Estimates for ideal, clean interfaces

According to ML-r2SCAN+rVV10, a TiSi2(001) [Fddd]/Li3Sb(111) stack (remark: this method failed a lab check: work of separation) has a work of separation of 1.31 J/m². At the ML-r2SCAN+rVV10 level, a PtSe2(0001)/LaMg2(111) stack shows a work of separation of 2.01 J/m². At the ML-r2SCAN+rVV10 level, a Ni3Si(100)/LaSn3(100) stack shows a work of separation of 3.59 J/m². At the ML-r2SCAN+rVV10 level, an Os(0001)/Ir3Si(001) stack shows a work of separation of 5.74 J/m². At the ML-r2SCAN+rVV10 level, a Rb2PtC2(10-10)/NaMgF3(010) stack shows a work of separation of 0.33 J/m². At the ML-r2SCAN+rVV10 level, an IrO2(110)/ThGe(100) stack shows a work of separation of 3.5 J/m². At the ML-r2SCAN+rVV10 level, Fm-3m Pb(100) on P4/mmm MnPt(110) shows a work of separation of 1.97 J/m². According to ML-r2SCAN+rVV10, an InF3(01-12)/BaMg2Bi2(0001) stack has a work of separation of 1.02 J/m². At the ML-r2SCAN+rVV10 level, a PdTe2(0001)/Al(110) stack shows a work of separation of 1.11 J/m². According to ML-r2SCAN+rVV10, R-3m Sb(01-15) on P63/mmc BN(0001) (remark: this method failed a lab check: work of separation) has a work of separation of 0.24 J/m². At the ML-r2SCAN+rVV10 level, an YVO4(110)/PtS(110) stack shows a work of separation of 0.67 J/m². According to ML-r2SCAN+rVV10, I4/mcm CoSn2(101) on P-62m SrP(10-10) (remark: this method failed a lab check: work of separation) has a work of separation of 1.35 J/m². At the ML-r2SCAN+rVV10 level, an YbIn(100)/CsCl(100) stack (remark: this method failed a lab check: work of separation) shows a work of separation of 0.59 J/m². According to ML-r2SCAN+rVV10, a VNi3(112)/Pt2B(0001) stack has a work of separation of 4.56 J/m². According to ML-r2SCAN+rVV10, the Nb(110)/calcium hexaboride-structured LaB6(111) interface (remark: this method has passed no lab check, and failed one on pairs that react) has a work of separation of 3.44 J/m². At the ML-r2SCAN+rVV10 level, Pnma MoO3(100) on F-43m SiGe(110) shows a work of separation of 1.38 J/m². According to ML-r2SCAN+rVV10, Fm-3m Li2Se(110) on Pm-3m BaSnO3(110) has a work of separation of 1.37 J/m². According to ML-r2SCAN+rVV10, a Se(10-10)/RbTmS2(10-11) stack has a work of separation of 0.37 J/m². According to ML-r2SCAN+rVV10, an In(101)/Cu(110) stack has a work of separation of 2.28 J/m². At the ML-r2SCAN+rVV10 level, Pm-3m TlBr(110) on P21/m ZrSe3(001) shows a work of separation of 0.35 J/m². At the ML-r2SCAN+rVV10 level, Pm-3m YZn(110) on Pnma HfSi(210) shows a work of separation of 2.51 J/m². At the ML-r2SCAN+rVV10 level, a hexagonal La(0001)/LuPd(100) stack shows a work of separation of 2.63 J/m². At the ML-r2SCAN+rVV10 level, P63/mmc InSe(0001) on P-3m1 CaMg2N2(0001) shows a work of separation of 0.41 J/m². At the ML-r2SCAN+rVV10 level, Fm-3m YH2(111) on I41/amd GdVO4(100) (remark: this method failed a lab check: work of separation) shows a work of separation of 1.38 J/m². At the ML-r2SCAN+rVV10 level, a hexagonal NbN(10-12)/AgGaS2(101) stack (remark: this method failed a lab check: work of separation) shows a work of separation of 2.92 J/m². According to ML-r2SCAN+rVV10, a LaZn(110)/BaCeO3(001) stack (remark: this method failed a lab check: work of separation) has a work of separation of 1.74 J/m². According to ML-r2SCAN+rVV10, a bcc W(110)/LiBr(110) stack (remark: this method failed a lab check: work of separation) has a work of separation of 0.6 J/m². According to ML-r2SCAN+rVV10, P-43m Cu3NbSe4(100) on Fm-3m NaBr(100) has a work of separation of 0.51 J/m². At the ML-r2SCAN+rVV10 level, a Ta2C(01-11)/Ir3Si4(100) stack shows a work of separation of 3.69 J/m². According to ML-r2SCAN+rVV10, P42/nmc HfO2(101) on P-3m1 Pr2O2Se(0001) has a work of separation of 1.61 J/m². According to ML-r2SCAN+rVV10, a Pb(100)/TiAl(001) stack has a work of separation of 2.44 J/m². At the ML-r2SCAN+rVV10 level, a XeF4(10-2)/LaFeO3(100) stack shows a work of separation of 2.2 J/m².